Machine-learning estimates, not calculations

## monoclinic HfO2, complex of substitutional manganese on the hafnium sublattice and a chromium atom at an interstitial site
ML-predicted HSE06 results
binding energy (attraction positive) for Mn_Hf(-1) + Cr_i(+1) → Mn_Hf–Cr_i(0): 1.93 eV